CaF<sub>2</sub>(111) deposited on monoclinic Ga<sub>2</sub>O<sub>3</sub>(100), coincidence cell 2 | ML-r²SCAN+rVV10 with HSE06 band edges | barrier height for holes going from CaF<sub>2</sub> to Ga<sub>2</sub>O<sub>3</sub> -2.2 eV
MgH<sub>2</sub>(100) deposited on LaOBr(001) | ML-r²SCAN+rVV10 with HSE06 band edges | barrier height for holes going from MgH<sub>2</sub> to LaOBr 0.6 eV
BaAl<sub>2</sub>Te<sub>4</sub>(100) deposited on HoAuSn(110) | ML-r²SCAN+rVV10 with HSE06 band edges (remark: 4f levels left out) | barrier height for holes going from BaAl<sub>2</sub>Te<sub>4</sub> to HoAuSn -1.8 eV
P-4m2 AlInAs2(001) [zincblende (100)] on R-3m NaHF2(01-12) | ML-r²SCAN+rVV10 with HSE06 band edges | barrier height for holes going from AlInAs<sub>2</sub> to NaHF<sub>2</sub> 6.1 eV